Predictions of a model fitted to DFT for materials that may not exist (not first-principles results).

## Be2GeS4 (space group P21/c)
ML-r2SCAN+rVV10 shifted to the HSE06 gap results
estimated onset above band gap: 0.357 eV

## tin triphosphide (space group R-3m)
ML-DFT (r2SCAN) results
least unscreened plasma energy over polarisations: 3.17 eV

## YCoGe2 (space group Cmcm)
ML-DFT (r2SCAN) results
widest phonon gap: 8 cm-1

## Li12Ag4P2Pt3 (space group P4/nmm)
ML-DFT (r2SCAN) results
mean interband ε2 from 800 to 2500 nm: 25.2

## VCr2Fe9Co12 (space group Pm)
ML-DFT (r2SCAN) results
largest atomic moment: 3.09 μB

## SrZnGe2O6 (space group C2/c)
ML-DFT (r2SCAN) results
highest phonon frequency: 889 cm-1

## Ni15Pt40Si (space group P1)
ML-DFT (r2SCAN) results
magnetisation: 0.297 T

## Cs3Sr2PaS6 (space group C2/m)
ML-r2SCAN + spin-orbit coupling results
valence spin splitting: 0.00 meV

## NaCaSnBrCl4 (space group Cm)
ML-r2SCAN+rVV10 results
estimated least direct gap: 3.18 eV

## Fe4Sb8TeAs3 (space group Cmmm), neutral Sb vacancy
ML-DFT (r2SCAN) results
change of the net moment by a vacancy: 0.033 μB

## Sc3Cu4Ge4 (space group Immm)
ML-DFT (r2SCAN) results
rms Fermi velocity: 5.70 ×10⁵ m/s

## MgSr8Ga4 (space group C2/m)
ML-DFT (r2SCAN) results
reflectance (550 nm): 55.5 %